Fe7B4 in Cmcm by ML-r²SCAN -> E(lowest non-FM order) − E(FM) 64 meV per magnetic atom
Cs2TcF6(01-11) surface in P-3m1 by ML-r²SCAN -> estimated band gap at the surface 2.60 eV
SrCl2F8 in I-4 by ML-r2SCAN + SOC -> Eg (r2SCAN+SOC) 3.92 eV
RhSi(111)/TaNi3(010) interface, coincidence cell 4 by ML-r2SCAN+rVV10 -> Φ(film) − Φ(substrate) 0.25 eV
Nd2Ta3O8Se2 in Pnnm, neodymium-site vacancy, Δμ at the growth limit of lowest defect ΔHf by ML-r2SCAN with HSE06 band edges (remark: further charges may be stable) -> defect formation energy of the -1 charge state for EF at the valence band edge 2.88 eV
RbCr2RhS8 in C2/m by ML-r2SCAN shifted to the HSE06 gap -> direct contribution to the absorption coefficient at 589 nm 15.8 per μm
CaLa2Se4 in Cmcm by ML-HSE06 -> estimated min. direct gap 2.10 eV
Ga5AgSe6O2 in P-1 by ML-r2SCAN+rVV10 shifted to the HSE06 gap -> threshold energy for direct absorption of 10 per micrometer 3.41 eV
Ca2ScGaS5 in Cmc21, fluorine atom occupying a sulfur lattice site by ML-DD-RSH-CAM (remark: further charges may be stable) -> transition level ε(−/0) measured down from the CBM 0.18 eV
Si6H24F6N2O2Na in C2/m by ML-r2SCAN + SOC -> spin-splitting energy ΔE (VB) 0.00 meV
ScZn3 in Cmcm by ML-r2SCAN+rVV10 -> absorptive part of the interband relative permittivity at 1 eV 36.5
ScAuGa2 in Fm-3m by ML-r²SCAN -> absorptive part of the interband relative permittivity at 1.5 eV 33.7
Li4In12SiSn3O16 in Pa-3 by ML-r²SCAN -> r2SCAN-calculated gap in the absence of spin-orbit effects 1.53 eV
SrCr3CuTe4S2 in P-1 by ML-r²SCAN -> total DOS at the Fermi energy 0.177 per eV per atom
SrYSbO6 in P-31c by ML-r2SCAN + SOC -> Eg (r2SCAN+SOC) 2.18 eV
GdNaO3 in Pnma, 300 K by ML-r²SCAN -> phononic part of the thermal conductivity 3.16 W/(m K)